crystal; space group; method; direction-averaged linear expansion coefficient α_L(300 K) computed with the r2SCAN functional [×10⁻⁶ K⁻¹]
B2 Ge1 Si2 Ta4 Zr2; P4/mbm; ML-r2SCAN, quasi-harmonic to first order; 6.3
aluminium niobate; I4_1md; ML-r2SCAN, quasi-harmonic to first order; 6.3